Estimates for ideal, clean interfaces

tetragonal AuBr(001) on cubic TaRuSb(110) by ML-estimated r²SCAN+rVV10 → separation work 1.49 J/m^2
cubic ScAl3(110) on cubic ZnSe(110) by ML-estimated r²SCAN+rVV10 (remark: this method failed a lab check: work of separation) → separation work 1.51 J/m^2
tetragonal TiAl3(001) on rhombohedral As(0001) by ML-estimated r²SCAN+rVV10 → separation work 1.9 J/m^2
cubic TbZn(110) on orthorhombic Ni2Si(001) by ML-estimated r²SCAN+rVV10 → separation work 3.65 J/m^2
I-43d Sc4C3(110) on Pm-3m BaZrO3(110) by ML-estimated r²SCAN+rVV10 → separation work 1.91 J/m^2
tetragonal WB(001) on cubic RbCl(100) by ML-estimated r²SCAN+rVV10 (remark: this method failed a lab check: work of separation) → separation work 0.38 J/m^2
orthorhombic ZrSi(001) on cubic PrB6(111) by ML-estimated r²SCAN+rVV10 → separation work 1.99 J/m^2
TiAl(101) on top of Mo-terminated MoB2(0001) by ML-estimated r²SCAN+rVV10 (remark: this method has passed no lab check, and failed one on pairs that react) → ideal work of separation (W_sep) 4.27 J/m^2